Estimates, from a fitted model

# ML-estimated bulk modulus K [GPa]; ML-estimated thermal conductivity κ [W/(m K)]; ML-estimated enthalpy of formation [eV/atom]
CrTi2Si is 150, 13, -0.51
V0.94Ta0.06N0.876 is 270, 17, -1.14
AuCr2C is 190, 16, -0.06
CrSnO4 is 210, 9, -2.00
AlTi6SiF4 is 130, 2.8, -1.96
ZrTe4 is 33, 4.6, -0.65
MgCd3O4 is 150, 6.2, -1.75
Ru2TiSn0.9Sb0.1 is 220, 7.6, -0.62
YBi12Os4 is 80, 1.0, 0.00
Si8Ni is 110, 23, -0.07
CuTeSeO is 44, 1.9, -0.43
RbSiIO6 is 54, 2.8, -1.58
BiIn5KAs3Se5 is 29, 1.0, -0.56
BaH4SO6 (C2/c) is 34, 1.1, -1.75
RbAsS2 is 14, 1.2, -0.74
Ni3Te2Au is 80, 16, -0.19
AgAuS2 is 42, 1.1, -0.08
Gd2Hf0.6Zr1.4O7 is 160, 1.5, -3.81
Sr2FeReO6 (P21/c) is 170, 2.7, -2.42
Be4Ge2S7(SH)2 is 37, 5.3, -0.75
Ta3Tl is 170, 11, 0.09
BiS is 40, 0.9, -0.30
Na2SbCl3F2 is 19, 0.9, -1.97
Tl1.71Cd0.29Mn2O7 is 200, 2.9, -1.49